SrYSi4N7 in P63mc by ML-r2SCAN -> lattice contribution to the thermal conductivity at 300 K (directional average, single isotope per element, r2SCAN + BTE) 8.6 W/(m·K)
SnZnTl₂S₄ in #82, at 300 K by ML-r2SCAN+rVV10 -> κ_lat without phonon-isotope scattering 0.46 W/(m·K)
Be3P2 in Pmma, temperature: 300 by ML-r2SCAN+rVV10 -> lattice contribution to the thermal conductivity at 300 K (directional average, single isotope per element, r2SCAN + BTE) 16.8 W/(m·K)
CdMgSi₂P₄ in #82 by ML-r2SCAN -> lattice contribution to the thermal conductivity at 300 K (directional average, single isotope per element, r2SCAN + BTE) 14.1 W/(m·K)